Estimated by a model fitted to DFT

cubic Ba$_3$SnO(111) deposited on hexagonal Nb$_4$AlC$_3$(0001) was studied in ML-r2SCAN+rVV10, where its ideal work of separation (W$_{sep}$) equals 2.09 J/m².

Within ML-r2SCAN+rVV10, monoclinic NbTe$_2$(10$\bar{1}$) deposited on tetragonal In(001) is found to have an ideal work of separation (W$_{sep}$) of 0.68 J/m².

cubic TiC(100) deposited on cubic ZrIr$_3$(100) was studied in ML-r2SCAN+rVV10, where its ideal work of separation (W$_{sep}$) equals 4.01 J/m².

Within ML-r2SCAN+rVV10, tetragonal Pd$_4$Se(110) deposited on orthorhombic NiB(010) is found to have an ideal work of separation (W$_{sep}$) of 3.86 J/m².

Fm-3m Au(100) on P63/mmc CuScO2(11-22) was studied in ML-r2SCAN+rVV10 (remark: this method failed a lab check: work of separation), where its ideal work of separation (W$_{sep}$) equals 1.38 J/m².

Within ML-r2SCAN+rVV10, orthorhombic WP$_2$(021) deposited on hexagonal Ti(0001) is found to have an ideal work of separation (W$_{sep}$) of 4.55 J/m².

rhombohedral NiS(02$\bar{2}$1) deposited on cubic Nb(110) was studied in ML-r2SCAN+rVV10, where its ideal work of separation (W$_{sep}$) equals 3.95 J/m².

Within ML-r2SCAN+rVV10, a film of Pt(111) on RhSi(110) (remark: this method has passed no lab check, and failed one on pairs that react) is found to have a separation work of 3.86 J/m².

Within ML-r2SCAN+rVV10, orthorhombic IrSi(010) deposited on hexagonal ZnO(0001)A (remark: this method failed a lab check: work of separation) is found to have an ideal work of separation (W$_{sep}$) of 2.77 J/m².

monoclinic NdNbO$_4$(010) deposited on hexagonal MoTe$_2$(0001) was studied in ML-r2SCAN+rVV10, where its ideal work of separation (W$_{sep}$) equals 0.3 J/m².

hexagonal Er(0001) deposited on rhombohedral LiTaO$_3$(11$\bar{2}$0) was studied in ML-r2SCAN+rVV10 (remark: this method failed a lab check: work of separation), where its ideal work of separation (W$_{sep}$) equals 2.47 J/m².

tetragonal NbGa$_3$(112) deposited on rhombohedral GeTe(11$\bar{2}$0) was studied in ML-r2SCAN+rVV10 (remark: this method failed a lab check: work of separation), where its ideal work of separation (W$_{sep}$) equals 1.06 J/m².

cubic Ag(111) deposited on rhombohedral Ga$_2$O$_3$(0001) was studied in ML-r2SCAN+rVV10 (remark: this method failed a lab check: work of separation), where its ideal work of separation (W$_{sep}$) equals 1.2 J/m².

Within ML-r2SCAN+rVV10, C2/m Sr2Ru3O10(100) on P63/mmc InGaO3(0001) (remark: this method failed a lab check: work of separation) is found to have an ideal work of separation (W$_{sep}$) of 1.05 J/m².

cubic GaSb(110) deposited on hexagonal BaAgP(10$\bar{1}$0) was studied in ML-r2SCAN+rVV10, where its ideal work of separation (W$_{sep}$) equals 0.74 J/m².

Within ML-r2SCAN+rVV10, cubic HfMo$_2$(110) deposited on TaN(10$\bar{1}$0) (P$\bar{6}$m2) is found to have an ideal work of separation (W$_{sep}$) of 3.85 J/m².

Within ML-r2SCAN+rVV10, hexagonal Ti$_2$AlC(0001) deposited on cubic KI(100) (remark: this method failed a lab check: work of separation) is found to have an ideal work of separation (W$_{sep}$) of 0.55 J/m².

tetragonal SrMoO$_4$(101) deposited on cubic Li$_2$S(111) was studied in ML-r2SCAN+rVV10, where its ideal work of separation (W$_{sep}$) equals 0.68 J/m².

cubic CoO(100) deposited on tetragonal Cu$_2$ZnGeTe$_4$(001) was studied in ML-r2SCAN+rVV10, where its ideal work of separation (W$_{sep}$) equals 0.96 J/m².

Within ML-r2SCAN+rVV10, orthorhombic Ni$_2$Si(100) deposited on hexagonal MgTe(10$\bar{1}$0) (remark: this method failed a lab check: work of separation) is found to have an ideal work of separation (W$_{sep}$) of 1.25 J/m².

hexagonal TaB$_2$(10$\bar{1}$2) deposited on cubic TaN(100) was studied in ML-r2SCAN+rVV10, where its ideal work of separation (W$_{sep}$) equals 4.37 J/m².

Within ML-r2SCAN+rVV10, hexagonal CuS(0001) deposited on tetragonal TaNi$_2$(001) is found to have an ideal work of separation (W$_{sep}$) of 3.04 J/m².

Within ML-r2SCAN+rVV10, monoclinic TiO(001) deposited on cubic Ir(111) is found to have an ideal work of separation (W$_{sep}$) of 3.96 J/m².

Within ML-r2SCAN+rVV10, cubic NiSi$_2$(110) deposited on orthorhombic YAlO$_3$(100) (remark: this method failed a lab check: work of separation) is found to have an ideal work of separation (W$_{sep}$) of 1.39 J/m².